Values estimated by a neural network for real and hypothetical materials.

According to ML-DFT-r2SCAN, the (14-50) surface of Ba6CaBr14 (R-3) has a surface energy of 0.25 J/m².

At the ML-r2SCAN+rVV10 with HSE06 band edges level, Ni(111) on LaScO3(001) (orthorhombic perovskite structure) shows a Schottky barrier height for electrons of 2.46 eV.

At the ML-PBEsol+U, on the structure from r2SCAN level, cadmium thiochromite (Fd$\bar{3}$m) shows an ε$_{inf}$ of 8.8.

At the ML-HSE06 + SOC level, Si0.03125Ge0.96875/Si0.75Ge0.25 on Si0.75Ge0.25(001) (remark: this method failed a lab check) shows a valence band offset ΔE$_v$ (positive if lower in Si$_{0.75}$Ge$_{0.25}$) of 0.75 eV.

At the ML-DFT-r2SCAN level, Hf$_4$OAsN$_2$ (P$\bar{6}$m2) shows a heat of formation of -1.78 eV/atom.

At the ML-DD-r2SCANH with spin-orbit coupling level, LiHg$_2$PS$_4$ (Pmn2$_1$) shows a predicted VBM–CBM gap of 2.49 eV.

According to ML-r2SCAN+rVV10 with HSE06 band edges, tetragonal HgCdTe$_2$(001) [zincblende (100)] covered by half-Heusler LiZnN(110) has a valence band offset ΔE$_v$ (positive if lower in HgCdTe$_2$) of 0.11 eV.

According to ML-r2SCAN+rVV10, the Tl(0001)–δ-MoN-type MoN(10$\bar{1}$0) interface (remark: this method failed a lab check) has an ideal work of separation of 1.03 J/m².

According to ML-DFT-r2SCAN, ThNi$_2$Ge$_2$ (I4/mmm) has a predicted VBM–CBM gap of 0.00 eV.

At the ML-DFT-r2SCAN level, ZnAu$_2$(SO$_4$)$_4$ (Fdd2) shows an effective mass (holes) of 11.5 m_e.

At the ML-DFT-HSE06 level, RbLuBeSe$_3$ (Cmcm) shows a predicted VBM–CBM gap of 3.06 eV.

According to ML-DFT-r2SCAN, Sr$_6$GeGa (I4/mmm) has a heat of formation of -0.26 eV/atom.

According to ML-DFT-HSE06, N on O's site in MgZn2Ga4O9 (R3) (remark: further charges may be stable) has a trap level E$_t$ − E$_v$ (0/−) of 2.12 eV.

At the ML-DFT-r2SCAN level, a dilute Ru impurity in vanadium metal (Im$\bar{3}$m) shows a solution energy relative to the elemental solute of -1.29 eV.

At the ML-DFT-r2SCAN level, CaLa$_2$Ga$_6$O$_{13}$ (Fmm2) shows a bulk elastic modulus of 116 GPa.

At the ML-DFT-HSE06 level, a magnesium-for-indium substitution in indium monophosphide (F$\bar{4}$3m) (remark: further charges may be stable) shows a trap level E$_t$ − E$_v$ (0/−) of 0.04 eV.

According to ML-r2SCAN with HSE06 band edges, the MgB$_2$/Ge(110) contact (remark: this method failed a lab check) has a Schottky barrier height for electrons of 0.54 eV.

At the ML-DFT-r2SCAN level, amorphous aluminum silicon strontium oxynitride (Al$_{0.66}$Si$_{0.28}$Sr$_{0.06}$O$_{1.273}$N$_{0.225}$) (remark: a learned potential made the glass) shows a predicted E$_g$ including tail states of 3.54 eV.

According to ML-r2SCAN+rVV10, Ag3RhCl6 (R3) has a heat of formation of -0.75 eV/atom.

According to ML-DFT-r2SCAN, SrNi$_4$In$_2$ (I4/mcm) has a predicted VBM–CBM gap of 0.00 eV.

According to ML-r2SCAN+rVV10, the (010) surface of AgB2AsTe2 (Cc) has an ionisation energy of 4.92 eV.

At the ML-DFT-r2SCAN level, Al3InCuS5 (P1) shows a r2SCAN electronic dielectric constant of 5.86.

According to ML-DFT-r2SCAN, SrLa$_2$Co$_2$HfO$_8$(113) surface (P4/nbm) has an ionisation energy of 4.18 eV.

At the ML-DFT-r2SCAN level, paired Sn-on-Ge and Ge-on-Sn antisites in Sn$_2$Ge (Cc) (charge: 0) shows a formation energy of a close antisite pair of -0.03 eV.